Estimates, from a fitted model

# ML-estimated band gap E_g [eV]; ML-estimated linear coefficient of thermal expansion [ppm/K]; ML-estimated melting point T_m [kelvin]; ML-estimated average atomic volume [Å³]
Ge0.9Si0.1O2: 5.14 8.2 1329 12.8
CdS₀.₈₅Te₀.₁₅: 1.98 3.8 1516 26
orthorhombic CuBi₀.₉Nd₀.₁OCl₂ [Cmcm]: 1.80 17.1 863 19.2
monoclinic B₉H₈Se [P2₁/c]: 4.85 27.1 538 10.7
In₆AsP₅: 1.20 4.8 1258 26
InHo₄PS₉: 2.26 11.8 1501 21
Cs₂CuCl₃.₃Br₀.₇: 1.99 29.7 678 33
cubic SnW₂O₈ [P2₁3]: 3.99 -6.7 1544 17.2
EuS₀.₉₉O₀.₀₁: 1.68 14.7 2286 26
orthorhombic Er₀.₉₇Dy₀.₀₃LaO₃ [Pnma]: 5.64 9.2 2520 15.1
Gd₂Sr₃P₄Se₁₆: 2.14 14.5 1145 27
Li1.97K0.03SiO3: 7.97 14.8 1443 10.0
ZnLiPSe₄: 2.42 13.8 926 24
monoclinic In₀.₈Ga₀.₂Se [P2₁/c]: 1.43 12.3 1027 27
GaScS₃: 2.57 9.8 1414 22
GaRbO₂: 4.88 13.9 1670 16.4
BiHgTi₂K₇S₁₀: 1.95 24.4 1034 27
Sb4Si3O12: 4.69 8.9 1256 14.5
Rb2SnI1.13Br4.87 [Fm-3m]: 2.23 38.8 773 36
NiV₂Ba₂O₈: 2.37 11.9 1685 14.8
BiC2Br6F5: 3.46 29.0 370 25
Fe₀.₉₂Pd₀.₀₈As₂: 0.19 10.5 1270 15.4
AgAl₀.₉₈Ga₀.₀₂Te₂: 2.19 7.2 1104 30
ZnRbAsSe₃: 1.88 24.8 841 29